Approximate values from a learned model for known or invented materials

ML-r2SCAN shifted to the HSE06 gap predicts that Ta₂Ru₃Ge₂ (R3m, No. 160) has a direct absorption at 589 nm of 17.2 per μm.
ML-DFT (r2SCAN) predicts that Ba3CaFeNi7P26 (I-4m2) has a log moment slope with log volume of 3.53.
ML-r2SCAN+rVV10 predicts that C₁₆H₂₀BaO₁₂Sb₂ (P1̄, No. 2) has a distance to the next conduction band of 0.07 eV.
ML-HSE06 + SOC gives In0.5Al0.4375Ga0.0625As/InAs0.0625P0.9375 on InAs0.3125P0.6875(110) an estimated first layer's gap of 1.14 eV.
ML-DFT (r2SCAN) gives CaSm2FeS5 (I4/mcm) a minimum lattice thermal conductivity of 0.755 W/(m K).
ML-DFT (r2SCAN) predicts that Ta₆W₅Ge (Immm, No. 71) has a reflectance (dip in reflectance) of 49.9 %.
ML-DFT (r2SCAN) gives Tb₆C₂OS₃ (C2/m, No. 12) a reflectance (dip in reflectance) of 14.4 %.
ML-r2SCAN+rVV10 predicts that SrAlSnF₆ (Cm, No. 8) has an estimated least direct gap slope with log volume of 0.08 eV.